Estimates for ideal, clean interfaces

compound & functional & remark & separation work [J m-2] \\
\hline
tetragonal Ta$_{3}$B$_{2}$(111) grown on tetragonal CuBSe$_{2}$(101) & ML-r²SCAN+rVV10 & this method failed a lab check: work of separation & 2.63 \\
cubic HfPdSn(110) grown on tetragonal CuInSe$_{2}$(101) & ML-r²SCAN+rVV10 & - & 1.74 \\
P6/mmm YGa2(0001) on Fddd TiGe2(010) & ML-r²SCAN+rVV10 & - & 2.46 \\
tetragonal CuAlS$_{2}$(110) grown on orthorhombic NdRhO$_{3}$(100) & ML-r²SCAN+rVV10 & - & 1.74 \\